Surrogate-model predictions

Compound, Theory, Remark, Result
P-6m2 WC(10-10) on Fd-3m Ge(100), surrogate r2SCAN+rVV10, this method failed a lab check: work of separation, work of separation per unit area 2.96 J/m²
B2 HoMg (100)/cubic Sr3SnO (110) interface, surrogate r2SCAN+rVV10, -, work of separation per unit area 1 J/m²
Ni (001) on BN (110) (zinc blende structure), surrogate r2SCAN+rVV10, this method failed its lab check, interface separation energy 2.33 J/m²
Cc Ga2Se3(010) on Fm-3m Na2O(110), surrogate r2SCAN+rVV10, -, work of separation per unit area 1.5 J/m²
orthorhombic Ti3B4 (001)/tetragonal AgInS2 (101) interface, surrogate r2SCAN+rVV10, this method failed a lab check: work of separation, work of separation per unit area 2.23 J/m²
cubic NiAl (110)/hexagonal Tb (10-11) interface, surrogate r2SCAN+rVV10, -, work of separation per unit area 2.63 J/m²
Cmce CoGe2(110) on Fm-3m Cu(110), surrogate r2SCAN+rVV10, -, work of separation per unit area 2.77 J/m²
Pb (111) on Ti5Si3 (10−10) (Mn5Si3 type), surrogate r2SCAN+rVV10, "this method has passed no lab check, and failed one on pairs that react", interface separation energy 1.58 J/m²
orthorhombic TaNi3 (001)/orthorhombic Ag3AsS4 (010) interface, surrogate r2SCAN+rVV10, this method failed a lab check: work of separation, work of separation per unit area 2.24 J/m²
orthorhombic MoP2 (010)/cubic LaSe (100) interface, surrogate r2SCAN+rVV10, -, work of separation per unit area 1.7 J/m²
K (110) on Li2O (111) (antifluorite type), surrogate r2SCAN+rVV10, this method failed a lab check: a work of adhesion's change between two substrates, interface separation energy 0.2 J/m²
Pnnm Pd2B(010) on I4/mcm Ta2Ni(211), surrogate r2SCAN+rVV10, -, work of separation per unit area 4.61 J/m²
R-3m CuInO2(01-12) on I-42d CuGaTe2(110), surrogate r2SCAN+rVV10, -, work of separation per unit area 0.9 J/m²
hexagonal Ti2InN (10-10)/tetragonal MnGa (001) interface, surrogate r2SCAN+rVV10, -, work of separation per unit area 2.05 J/m²
CuPd (110) on TiB (101) (FeB type), surrogate r2SCAN+rVV10, "this method has passed no lab check, and failed one on pairs that react", interface separation energy 3.66 J/m²
hexagonal LiPd (0001)/hexagonal TaS2 (0001) interface, surrogate r2SCAN+rVV10, -, work of separation per unit area 2.82 J/m²
anti-ThCr2Si2-type La2BiO2 (101)/cubic Laves phase YNi2 (110) interface, surrogate r2SCAN+rVV10, -, work of separation per unit area 2.37 J/m²
fcc Au (110)/monoclinic As2S3 (010) interface, surrogate r2SCAN+rVV10, this method failed a lab check: work of separation, work of separation per unit area 0.71 J/m²
spinel ZnCr2O4 (100)/tetragonal InGaAs2 (001) [zincblende (100)] interface, surrogate r2SCAN+rVV10, -, work of separation per unit area 1.54 J/m²
I4/mcm Zr2Ni(110) on P63/mmc Mg(0001), surrogate r2SCAN+rVV10, -, work of separation per unit area 2.18 J/m²
Fm-3m RbF(100) on R-3m NaN3(01-12), surrogate r2SCAN+rVV10, -, work of separation per unit area 0.26 J/m²
Im-3m K(100) on Im-3m W(110), surrogate r2SCAN+rVV10, -, work of separation per unit area 0.91 J/m²
Fm-3m PtIn2(111) on P3121 BeF2(10-10), surrogate r2SCAN+rVV10, this method failed a lab check: work of separation, work of separation per unit area 0.44 J/m²
I4/mcm W5Si3(100) on P-6m2 WN(0001), surrogate r2SCAN+rVV10, -, work of separation per unit area 3.98 J/m²
hexagonal Sr (10-10)/δ-Ni2Si (101) interface, surrogate r2SCAN+rVV10, -, work of separation per unit area 2.25 J/m²
Au (001) on Ti-terminated Ti3AlC2 (0001) (312 MAX type), surrogate r2SCAN+rVV10, "this method has passed no lab check, and failed one on pairs that react", interface separation energy 4.34 J/m²
B2 ErMg (110)/rhombohedral Ni3C (11-23) interface, surrogate r2SCAN+rVV10, -, work of separation per unit area 3.97 J/m²
Pnma GdScO3(001) on Cmc21 HfGeTe4(010), surrogate r2SCAN+rVV10, -, work of separation per unit area 0.3 J/m²
monoclinic BaBiO3 (111)/cubic MgRh2O4 (110) interface, surrogate r2SCAN+rVV10, -, work of separation per unit area 2.27 J/m²
tetragonal ZrH2 (112)/rhombohedral AlF3 (01-12) interface, surrogate r2SCAN+rVV10, this method failed a lab check: work of separation, work of separation per unit area 0.96 J/m²
P-62m Pd2Si(10-10) on P63mc AlN(11-20), surrogate r2SCAN+rVV10, this method failed a lab check: work of separation, work of separation per unit area 1.97 J/m²
hexagonal MgB2 (10-10)/cubic TiC (100) interface, surrogate r2SCAN+rVV10, -, work of separation per unit area 4.54 J/m²